A fitted model's guesses for known or invented materials

monoclinic Gd4CTe2S (#10) by ML-DFT-r2SCAN => 400–700 nm absorption cross section per volume of a sphere in water in the small-particle limit 12.8 μm²/μm³
film of trigonal IrGe4(0001) on A15 Nb3Te(110) by ML-r2SCAN+rVV10 => Φ(IrGe4) − Φ(Nb3Te) 1.04 eV
orthorhombic Sc5Mn4Si4C4 (#38) by ML-DFT-r2SCAN => product of bulk resistivity and mean free path (ρ0λ) along the optimal axis 21.8 ×10⁻¹⁶ Ω m²
beta-Mn3Al9Si by ML-DFT-r2SCAN => vibrational Helmholtz energy A_vib at 600 K -80 meV atom⁻¹